Estimates, from a fitted model

Columns: ML-estimated refractive index; ML-estimated enthalpy of formation [eV/atom]; ML-estimated bulk modulus [gigapascals]
CaMg2Ga2Sb4 is 3.93, -0.46, 42.5
Nd1.9Eu0.1O3 is 2.03, -3.7, 134
TlFe3Ga2Br13 is 1.92, -0.9, 14.4
P2₁/m Sr₂MgSbN is 3.07, -1.0, 54
Mn₃V₂S₈ is 3.20, -1.0, 52
Sr₂Pb₃O₈ is 2.20, -1.7, 101
Ca₃Mg₂O₅ is 1.81, -3.2, 126
Ca₀.₈₅Zn₀.₁₅O₀.₉₆ is 1.88, -3.1, 119
BrFNa₆O₈Se₂ is 1.51, -1.7, 37.6
K3Bi5Ge9O27 is 1.89, -1.7, 56
Rb2EuTiP3O12 is 1.71, -2.9, 61
Be₃CaTi₄O₁₂ is 2.33, -3.2, 201
VIrC₂Cl₆O₂ is 1.82, -1.0, 11.4
Ca₁.₀₃Cu₀.₁₆₈Ni₀.₆₇₂Zn₀.₁₁₅Yb₀.₀₁₅C₂O₆ is 1.72, -2.0, 97
Sr₂Sb₂S₇ is 2.49, -1.0, 31.6
Fm-3m Rb₂SeBr₆ is 2.30, -1.0, 16.1
Ga₂Ir₂O₇ is 2.37, -1.4, 246
CuGa₀.₉₃In₀.₀₇S₂ is 2.65, -0.73, 88
Li₃CeP₂ is 3.47, -1.1, 53
Ga2HgO4 is 2.07, -1.7, 160
C2/m CuF₂Cs₄O₂ is 1.71, -1.9, 25.9
NH₃CrO₃ is 1.75, -1.1, 26.9
EuNb₂Al₂Sb₂O₁₄ is 2.08, -2.8, 179
SrCo₂(PO₄)₂·H₂O is 1.70, -2.2, 80